Estimates for ideal, clean interfaces

cubic YH₂ (111) on B2 NdZn (110) / ML-r2SCAN+rVV10 / work of separation 1.46 J/m²
hexagonal WC (101̄0) on orthorhombic PtGe (001) / ML-r2SCAN+rVV10 / work of separation 2.71 J/m²
tetragonal MnGa (001) on trigonal CaMg₂As₂ (0001) / ML-r2SCAN+rVV10 (remark: this method failed a lab check: work of separation) / work of separation 1.46 J/m²
tetragonal TiAl (001) on Cu3Au-type NbIr₃ (100) / ML-r2SCAN+rVV10 / work of separation 7.28 J/m²